Q: What does ML-DFT-r2SCAN give for Sc3HfRh8W4 (space group Pm-3m)?
A: The formation energy per atom is -0.5 eV atom⁻¹.

Q: What does ML-DFT-r2SCAN give for hexagonal La6AsBi2 (space group P-62m)?
A: The shear modulus is 26 GPa.

Q: What does ML-DFT-r2SCAN give for triclinic CuP4Pt3 (space group P1)?
A: The ħω_p is 2.1 eV.

Q: What does ML-DFT-r2SCAN give for amorphous Co46B36Ti10Ir8 (remark: a learned potential made the glass; the modulus is about 15% above a fully relaxed glass's)?
A: The tensile modulus is 212 GPa.

Task: estimate the ML-DFT-r2SCAN result for orthorhombic ReGa2(001) surface (space group Immm).
Answer: workfunction 4.2 eV

Q: What does ML-DFT-HSE06 give for rhombohedral Sc2CaPtO6 (space group R-3)?
A: The estimated bandgap energy is 4.1 eV.

Q: What does ML-DFT-r2SCAN give for the Ge(111)–ZrIr2 interface?
A: The interfacial energy is 0.6 J/m².

Task: estimate the ML-r2SCAN with HSE06 band edges result for Tm vacancy in Ca2TmGaSe5 (space group Cmc21) (in the growth that favours it most) (remark: further charges may be stable).
Answer: defect formation energy with EF halfway between the VBM and CBM 1.6 eV

Q: What does ML-DFT-HSE06 give for Dy_Li in monoclinic Li3BO3 (trilithium borate) (space group P21/c) (remark: further charges may be stable; 4f levels left out)?
A: The E(+1/0) - E_VBM is 5.4 eV.

Q: What does ML-r2SCAN+rVV10 give for Au(111) on YVO4(110) (zircon type) (remark: this method failed a lab check)?
A: The interfacial cleavage energy is 0.5 J/m².

Task: estimate the ML-DFT-r2SCAN result for Rb8Zn11GeO16 (space group C2).
Answer: bulk modulus B 62 GPa

Q: What does ML-r2SCAN+rVV10 with HSE06 band edges give for R-3m Bi(0001) on Fm-3m BaTe(100), fit 2 (remark: this method failed a lab check)?
A: The barrier height ΦBn is 1.1 eV.